Machine-learning estimates for known or invented materials (not calculations)

Calculations on a dilute Al solute in Sn (I41/amd) with ML-r²SCAN yield a solution energy referenced to the solute's elemental chemical potential of 0.38 eV.

Calculations on Nb3AgC2S2(0001) surface (R-3m) with ML-r²SCAN yield a workfunction of 3.51 eV.